# Predictions of a model fitted to DFT for possibly hypothetical materials (not first-principles results)

| formula | space group | system | theory | remark | result |
|---|---|---|---|---|---|
| Bi2SbSe | R-3m | - | ML-r2SCAN+rVV10 | - | plasma frequency ωp 7.96 eV |
| a-Sn0.43Al0.27In0.17Si0.13O1.78 | - | - | ML-r2SCAN+rVV10 | a learned potential made the glass | tensile modulus 123 GPa |
| Rb4V2Hg2Te2IrS8 | P-1, #2 | - | ML-r2SCAN and r2SCAN+rVV10 | - | static relative permittivity 9.2 |
| La3O3Te | C2/m | (100) surface | ML-r2SCAN | - | surface energy 0.60 J m⁻² |
| CaSrH5 | P-1 | - | ML-r2SCAN | - | formation enthalpy -0.50 eV atom⁻¹ |
| CdSe | F-43m | Sn on Se's site | ML-HSE06 | further charges may be stable | acceptor ionization energy (0/−) 1.41 eV |
| AlGaAs (Al content 50%)/InAlP (In content 6.25%) interface, coherently strained to (001)-oriented AlAs0.1875P0.8125 | - | - | ML-HSE06 with spin–orbit coupling | this method failed a lab check | ΔEv (first layer relative to the second layer) 0.91 eV |
| B5H12N2S | C2/c, #15 | - | ML-r2SCAN+rVV10 | - | hole effective mass 8.4 m_0 |
| Nb$_{0.81}$Ti$_{0.19}$O$_{x}$ glass | - | - | ML-r2SCAN+rVV10 | a learned potential made the glass | formation energy per atom (E_form) -2.92 eV atom⁻¹ |
| C13H13BrN2O2 | P21, #4 | - | ML-r2SCAN+rVV10 | - | hole effective mass 8.7 m_0 |
| In0.125Al0.875As0.375P0.625/AlGaAs (Al content 75%) interface, coherently strained to (001)-oriented Al0.0625Ga0.9375P | - | - | ML-HSE06 with spin–orbit coupling | this method failed a lab check | ΔEc (second layer relative to the first layer) 0.15 eV |
| LiAlSe2 | I-42d | (101) surface | ML-r2SCAN | - | surface energy 0.59 J m⁻² |